(310) TiNi3Ge2 surface [C2/m, monoclinic] / ML-r²SCAN / DFT-r2SCAN adsorption energy of atomic hydrogen: -0.8 eV
(100) Cu7Au3Al4 surface [C2/m, monoclinic] / ML-RPBE / E_ads(N) from RPBE: 0.7 eV
(111) Ca2Rh4SbAs3 surface [P-4m2, tetragonal] / ML-r²SCAN / DFT-r2SCAN adsorption energy of atomic oxygen: 0.1 eV
ruthenium arsenide (RuAs) [Pm-3m, cubic], (110) surface / ML-RPBE / E_ads(O) from RPBE: 0.9 eV
Ca2MgAu3 [P-3m1], (0001) surface / an ML model of the study of adsorption in HSE06+D4 (starting from r2SCAN's structures) / CH3 adsorption energy (HSE06+D4): 0.5 eV
(001) TmCo2In surface [Pmma, orthorhombic] / ML-RPBE / E_ads(H) from RPBE: -0.2 eV
(11-21) SrPd2Zn3 surface [P6/mmm, hexagonal] / ML-r²SCAN / DFT-r2SCAN adsorption energy of atomic sulfur: -2.0 eV
(103) CdZnTe2 surface [I-42d, tetragonal] / an ML model of the study of adsorption in HSE06 (starting from r2SCAN+rVV10's structures) / adsorption energy E_ads of CO calculated with the HSE06 hybrid functional: -0.2 eV
(010) La2B3 surface [Cmcm, orthorhombic] / an ML model of the study of adsorption in HSE06 (starting from r2SCAN's structures) / HSE06 adsorption energy of O: -2.5 eV
(021) C10H22N2O surface [C2/c, monoclinic] / ML-RPBE / E_ads(H) from RPBE: 1.0 eV
Hf5FeSb2 [Pba2], (010) surface / ML-RPBE / E_ads(H) from RPBE: -1.1 eV
(310) SbPtNbO6 surface [Pna21, orthorhombic] / ML-RPBE / E_ads(H) from RPBE: -1.3 eV
SmV2O6(IO3) [Pbcm], (111) surface / ML-RPBE / E_ads(Cl) from RPBE: 0.8 eV
(105) BaSc12PtN4 surface [P42/mmc, tetragonal] / ML-RPBE / E_ads(H) from RPBE: -1.0 eV
(110) Cu2CoGe surface [Fm-3m, cubic] / ML-r²SCAN / DFT-r2SCAN adsorption energy of atomic sulfur: -1.6 eV
(001) CaLa2HfP4 surface [P2/m, monoclinic] / ML-RPBE / E_ads(H) from RPBE: 0.3 eV
(001) CaY4GaS4 surface [I4/m, tetragonal] / ML-r²SCAN / DFT-r2SCAN CO adsorption energy: -1.3 eV
(011) Lu3Ga5 surface [Pnma, orthorhombic] / ML-RPBE / E_ads(H) from RPBE: -0.4 eV
(110) BaZn surface [Pm-3m, cubic] / ML-RPBE / NH2 adsorption energy (RPBE): -0.5 eV
(20-1) La2PdSi surface [P21/m, monoclinic] / ML-RPBE / E_ads(H) from RPBE: -0.6 eV
(114) Sc12In2CuSn surface [P4/mmm, tetragonal] / ML-RPBE / E_ads(H) from RPBE: -1.1 eV
(20-1) YMgZn11 surface [C2/m, monoclinic] / ML-RPBE / OH adsorption energy (RPBE): -0.9 eV
(221) Hf2RuOs surface [Fm-3m, cubic] / ML-RPBE / OH adsorption energy (RPBE): -1.7 eV
(100) CoZn3Sb4 surface [P21/c, monoclinic] / ML-RPBE / E_ads(H) from RPBE: 0.3 eV